The ML-estimated lattice parameter of Li$_3$Sb$_{0.85}$P$_{0.15}$ [Fm$\bar{3}$m] has a value of 6.139 ångströms.